Surrogate-model predictions

Compound  Theory  Remark  Result
cubic HfMo$_2$(111)/SnSe(100) (Pnma)  ML-r²SCAN+rVV10  this method failed a lab check: work of separation  work per unit area to separate the interface into two free surfaces 2.96 J/m²
P42/mnm NiF2(101) on P42/mnm TiO2(101)  ML-r²SCAN+rVV10  -  work per unit area to separate the interface into two free surfaces 2.39 J/m²
orthorhombic TaNi$_3$(100)/cubic Au(111)  ML-r²SCAN+rVV10  -  work per unit area to separate the interface into two free surfaces 3.48 J/m²
hexagonal NbB$_2$(10-11)/cubic Cr$_3$Si(110)  ML-r²SCAN+rVV10  -  work per unit area to separate the interface into two free surfaces 4.86 J/m²
P4/mbm Ta3B2(100) on P42/mnm RuO2(100)  ML-r²SCAN+rVV10  -  work per unit area to separate the interface into two free surfaces 4.75 J/m²
P-6m2 InSe(0001) on Cmce LaOS(110)  ML-r²SCAN+rVV10  -  work per unit area to separate the interface into two free surfaces 0.38 J/m²
R-3m Sb(0001) on Fd-3m CoAl2O4(111)  ML-r²SCAN+rVV10  this method failed a lab check: work of separation  work per unit area to separate the interface into two free surfaces 0.66 J/m²
orthorhombic V$_6$Si$_5$(010)/cubic HfC(100)  ML-r²SCAN+rVV10  -  work per unit area to separate the interface into two free surfaces 2.95 J/m²
Ni(111) on HfC(001) (rock salt structure)  ML-r²SCAN+rVV10  this method has passed no lab check, and failed one on pairs that react  reversible work per unit area to separate the interface into two free surfaces 3.12 J/m²
Fe(110) on a rock salt-structured NaF(110) substrate  ML-r²SCAN+rVV10  this method failed a lab check: a work of adhesion's change between two substrates  reversible work per unit area to separate the interface into two free surfaces 0.81 J/m²
Zn(0001) on a Mo-ended CuAl2-structured Mo$_2$B(001) substrate  ML-r²SCAN+rVV10  this method has passed no lab check, and failed one on pairs that react  reversible work per unit area to separate the interface into two free surfaces 3.3 J/m²
Im-3m Cr(111) on Pnma TaVO5(101)  ML-r²SCAN+rVV10  this method failed a lab check: work of separation  work per unit area to separate the interface into two free surfaces 1.97 J/m²
tetragonal AgInSe$_2$(110)/tetragonal SrS$_2$(112)  ML-r²SCAN+rVV10  -  work per unit area to separate the interface into two free surfaces 0.85 J/m²
rhombohedral Y$_2$C(0001)/hexagonal ThNi$_2$(10-10)  ML-r²SCAN+rVV10  -  work per unit area to separate the interface into two free surfaces 3.16 J/m²
Pm-3m PdCu3(100) on Pca21 HfO2(100)  ML-r²SCAN+rVV10  this method failed a lab check: work of separation  work per unit area to separate the interface into two free surfaces 1.34 J/m²
hexagonal Mg(10-11)/monoclinic Pt$_3$Si(11-1)  ML-r²SCAN+rVV10  -  work per unit area to separate the interface into two free surfaces 3.16 J/m²